Surrogate-model predictions for known or invented materials.

interface between thallium (0001) and matlockite-type lanthanum oxychloride (001) by ML-r2SCAN+rVV10 with HSE06 band edges → φ<sub>Bn</sub> 1.19 eV